Q: What does ML-r2SCAN on a learned potential's paths give for La hopping between interstitial positions in La7Y3 (space group Immm, No. 71) (path: the easiest)?
A: The migration barrier is 0.23 eV.

Q: What does ML-r2SCAN on a learned potential's paths give for Si vacancy (Vac(Si)) diffusion in TiSiSb (space group Fddd, No. 70) (path: the easiest)?
A: The migration barrier is 0.72 eV.

Task: estimate the ML-HSE06 on a learned potential's paths result for Cs hopping between interstitial positions in Cs2SnS3 (space group Cmc21, No. 36) (ion charge: 1, path: the easiest).
Answer: migration barrier 0.11 eV

Task: estimate the ML-r2SCAN on a learned potential's paths result for Ra hopping between interstitial positions in Ra9La2Al4O18 (space group C2/m, No. 12) (ion charge: 2, path: the easiest).
Answer: migration barrier 0.77 eV

Task: estimate the ML-r2SCAN on a learned potential's paths result for Zn vacancy (Vac(Zn)) diffusion in ZnSiO3 (space group P21, No. 4) (ion charge: 3, path: the easiest).
Answer: migration barrier 0.85 eV

Task: estimate the ML-r2SCAN on a learned potential's paths result for La vacancy (Vac(La)) diffusion in LaRh3O6 (space group C2/m, No. 12) (ion charge: 2, path: the easiest).
Answer: migration barrier 2.31 eV

Q: What does ML-r2SCAN on a learned potential's paths give for Be hopping between interstitial positions in alpha-Be3N2 (ion charge: 2, path: the easiest)?
A: The migration barrier is 0.80 eV.

Task: estimate the ML-r2SCAN on a learned potential's paths result for Er migration by the vacancy mechanism in Er4TeSe3S4O26 (space group P-1) (charge: 2, path: the easiest).
Answer: migration barrier 2.38 eV

Q: What does ML-r2SCAN on a learned potential's paths give for Co migration by the interstitial mechanism in SrCo2P2 (space group I4/mmm) (path: the easiest)?
A: The migration barrier is 0.89 eV.

Q: What does ML-r2SCAN on a learned potential's paths give for Hf hopping between interstitial positions in ScHfZr2N (space group P4/mmm, No. 123) (path: the easiest)?
A: The migration barrier is 0.75 eV.

Task: estimate the ML-r2SCAN on a learned potential's paths result for Li hopping between interstitial positions in Li10N3I (space group P-6m2, No. 187) (ion charge: 3, path: the easiest).
Answer: migration barrier 0.51 eV

Q: What does ML-r2SCAN on a learned potential's paths give for Al vacancy (Vac(Al)) diffusion in Y2Pt4AlSn3 (space group P-4m2, No. 115) (path: the easiest)?
A: The migration barrier is 1.62 eV.

Task: estimate the ML-HSE06 on a learned potential's paths result for P migration by the vacancy mechanism in Mg3P2 (space group Ia-3) (charge: -3, path: the easiest).
Answer: migration barrier 1.69 eV

Task: estimate the ML-r2SCAN on a learned potential's paths result for Mg vacancy (Vac(Mg)) diffusion in Mg2As2O7 (space group C2/m, No. 12) (ion charge: 2, path: the easiest).
Answer: migration barrier 1.18 eV

Q: What does ML-r2SCAN on a learned potential's paths give for In vacancy (Vac(In)) diffusion in LaIn3 (space group P63/mmc, No. 194) (path: the easiest)?
A: The migration barrier is 0.48 eV.

Q: What does ML-r2SCAN on a learned potential's paths give for P migration by the vacancy mechanism in Ba6PtP (space group C2/m) (path: the easiest)?
A: The migration barrier is 1.67 eV.